Estimated by a model fitted to DFT

Compound	Space group	System	Method	Remark	Result
monoclinic HfO2	-	defect pair of an interstitial vanadium atom and hafnium-site lanthanum	ML-predicted HSE06	shallow levels aren't counted	(0/-1) CTL above the VBM 4.23 eV
4H-SiC	P6_3mc, no. 186	nickel-chlorine pair (Ni_i–Cl_C)	ML-estimated HSE06	-	pairing energy for (Cl_C-Ni_i) (q = +2) from Cl_C (q = +2) + Ni_i (q = 0) (energy released on pairing) 0.96 eV
corundum Al2O3	R-3c, no. 167	interstitial chromium (Cr_i) diffusion, neutral charge state	estimated r2SCAN	-	migration barrier 3.02 eV